Values estimated by a neural network for real and hypothetical materials:

Within ML-r2SCAN+U, tetragonal VZn2Ni2F10 (space group No. 109) is found to have an estimated band gap of 1.46 eV.